Learned estimates of DFT results for materials that may not exist (not simulated directly).

According to ML-r²SCAN, an amorphous SiO2/HfO2 gate stack with 50% Mg–50% Y oxide dipole layer (remark: a learned potential made the glass; this method failed a lab check; the HfO2 is largely crystalline) has a threshold shift of -0.371 V.
At the ML-r²SCAN level, Hf15PdO32 [#5] shows a mean electron mass of 11.2 electron masses.
According to ML-r²SCAN, amorphous SiTaOxNy (Si:Ta = 90:10, O:N = 83:17) (remark: a learned potential made the glass) has a formation energy of -2.52 eV/atom.
According to ML-r²SCAN, a film of Mg3Re on a-HfO2 (remark: a learned potential made the glass; this method failed a lab check) has an effective work function of 3.28 eV.
At the ML-r2SCAN with hybrid band edges level, InGaSb2 covered by a-Si0.8Al0.2O1.9 (remark: a learned potential made the glass; this method failed a lab check) shows an electron barrier of 4.47 eV.
According to ML-HSE, LiSrGaO3 [Cc] has a predicted band gap of 5.02 eV.
At the ML model of a dielectric-dependent hybrid+SOC level, the interface of KNbO3 with CaSn0.75Hf0.25O3 on a (001) GdScO3 substrate (remark: this method failed a lab check) shows an electron barrier from the first layer into the second of 2.05 eV.
According to ML-r2SCAN with HSE06 band edges, a film of ScPd2Ga on H-terminated diamond(110) (remark: this method failed a lab check) has an electron barrier of 4.86 eV.
According to an ML model of a dielectric-dependent hybrid+SOC, the interface of KSbO3 with Na0.5K0.5TaO3 on a (001) BaSn0.25Ti0.75O3 substrate (remark: this method failed a lab check) has an electron barrier from the first layer into the second of 2.66 eV.
At the ML-r²SCAN level, Cr [#113] shows a resistivity at 300 K of 43.5 μΩ cm.
According to ML-r²SCAN, Mo2Fe9HfN6 [#132] has a predicted band gap of 0.00 eV.
According to ML-HSE06+SOC, the interface of Al0.75In0.25As with GaP0.25As0.75 on a (001) In0.4375Ga0.5625As substrate (remark: this method failed a lab check) has an electron barrier from the first layer into the second of -0.40 eV.
According to an ML model of the study of a defect (r2SCAN+rVV10, against HSE06's band edges), interstitial H in Ag2HgSnTeS3 [Cm] (remark: further charges may be stable) has a defect's formation energy in mid-gap, under the growth that favours it of 0.86 eV.
At the ML-r2SCAN+rVV10 with HSE06 band edges level, a Pnma BaCl2(001)/R-3c RhF3(01-12) heterostructure shows a valence offset (film less substrate) of -0.10 eV.
At the ML-r2SCAN+rVV10 level, amorphous Sn0.61Zn0.2Mg0.11In0.08O1.65 (remark: a learned potential made the glass) shows a formation energy of -1.83 eV/atom.
At the ML-r²SCAN level, Al3SbO7 [#2] shows a mean electron mass of 0.44 electron masses.